Estimates, from a fitted model

For each compound: ML-estimated c-axis length [nm]; ML-estimated thermal expansion coefficient [10⁻⁶/K]; ML-estimated Debye temperature θ_D [K]; ML-estimated shear modulus [GPa]
TaInTeO6 (P-31c) 0.92 8.5 340 48.4
Dy2Pd2SiO7 (P-421m) 0.54 6.8 420 68
Rb4V6Te3Se24 (R-3c) 1.10 23.3 150 9.1
Zr(Ni3Sn2)2 (R-3m) 1.32 12.7 310 59
TaFe1.69V0.31 (P63/mmc) 1.02 9.1 380 103
TaC2 (P6222) 0.477 5.6 650 226
La4InSbSe9 (P43212) 0.98 12.9 220 23.7
ReNi (P63/mmc) 0.393 7.5 420 138
indium sulfide bromide (I41/a) 1.30 22.2 170 11.2
TbZnC (P6/mmm) 0.62 10.3 370 66
Ni2Mn1.83Si0.17 (P4/mmm) 0.68 12.1 440 74
Mn5Si0.09P0.91B2 (I4/mcm) 1.13 11.6 590 118
Dy2CaO2 (I4/mmm) 1.66 15.0 310 44.9
Gd2Rb3I9 (P63/mmc) 1.34 29.5 110 6.2
MnZn14Bi11 (I41/acd) 1.28 15.2 160 19.4
HfMg4Ru2H13 (P63/mmc) 0.83 18.7 500 53
ErCd (P4/mmm) 0.52 14.7 210 31.0
Ti4.896Si2.848Al0.2432Au0.0128 (P63/mcm) 0.54 10.5 570 93
Cd11Re4O24 (I41) 0.99 12.1 320 42.9
NdMg2Ta4 (I4/mmm) 0.84 8.7 240 45.9
RbZnCrF6 (P42/mnm) 0.74 16.0 350 29.4
V1.13Se0.63Te1.37 (P-3m1) 0.90 14.9 180 17.6
Ba3Ti2S5F4 (I4/mmm) 1.57 16.8 290 28.8
Ba3BeAl8O16 (P63mc) 1.00 8.2 500 54
Na5CuAs2 (P63/mmc) 1.51 29.1 280 15.7
SbBr2 (P-3m1) 1.02 30.5 140 7.7
SrC8N6 (P31m) 0.90 17.1 250 8.9
Tm2Pd2Ni (P4/mbm) 0.54 14.0 230 38.5
Ho2P (P-62c) 0.87 11.5 280 44.7
YInV2O8 (I41/amd) 0.68 5.1 430 46.6
Ba3Ta2Zn0.76Cd0.24O9 (P-3m1) 0.77 9.8 350 68
Eu3Co4Pb12 (P63/mmc) 0.68 19.8 150 22.2